Zr₅₁Fe₄₃Ni₆ metallic glass / ML-DFT (r2SCAN) (remark: a learned potential made the glass) / mass density: 7.09 g/cm3